crystal  space group  functional  mean electron mass [electron masses]
rhombohedral Th2HfTe6 (thorium hafnium telluride)  R-3, #148  ML-r²SCAN+rVV10  1.1
tetragonal Mg30CoVO32 (magnesium cobalt vanadium oxide)  P4/mmm, #123  ML-r²SCAN+U  32
rhombohedral Ta2O5(CO2)  R3m, #160  ML-r²SCAN+rVV10  1.1
Cs2HgTcBr8  P212121  ML-r²SCAN+rVV10  7
tetragonal Hf2Tl6Ni4Ge3O21  P4mm, #99  ML-r²SCAN+U  0.6
triclinic C12H14I2N2O8  P-1, #2  ML-r²SCAN+rVV10  5
triclinic C8H10Br3ClO8Pb  P-1, #2  ML-r²SCAN+rVV10  5
TlGe52Bi  R3m  ML-r²SCAN+rVV10  0.11
tetragonal CsMnV4O12 (cesium manganese vanadium oxide)  P-4, #81  ML-r²SCAN+U  9
monoclinic K2Mn3(HPO3)4  Pc, #7  ML-r²SCAN+U  1.7
triclinic BeAl8ZnCd2As8S4  P1, #1  ML-r²SCAN+rVV10  0.3
orthorhombic K2MgTe2 (potassium magnesium telluride)  Cmc21, #36  ML-r²SCAN+rVV10  0.26
triclinic GaSe2 (gallium selenide)  P-1, #2  ML-r²SCAN+rVV10  0.3
orthorhombic Ag2SbAsS4  Imma, #74  ML-r²SCAN  0.27
trigonal MgMn2Ni4O7 (magnesium manganese nickel oxide)  P3m1, #156  ML-r²SCAN+U  0.4
monoclinic CoSeF  P2/m, #10  ML-r²SCAN  1.0